Machine-learning estimates, not calculations

Task: estimate the ML-predicted r2SCAN+rVV10 result for Fm-3m Cu(111)/Fm-3m TaC(100).
Answer: W_sep 2.4 J/m2

Task: estimate the ML-predicted r2SCAN+rVV10 result for Fdd2 Y3Ge5(011) on Fd-3m Co3O4(100) (remark: this method failed a lab check: work of separation).
Answer: W_sep 3.86 J/m2

Task: estimate the ML-predicted r2SCAN+rVV10 result for C2/m Ta2Te3(20-1)/P4/mbm Nb3B2(111).
Answer: W_sep 1.59 J/m2

Q: What does ML-predicted r2SCAN+rVV10 give for HfSi2(111) covered by AgMg(110) (remark: this method has passed no lab check, and failed one on pairs that react)?
A: The W_sep is 1.99 J/m2.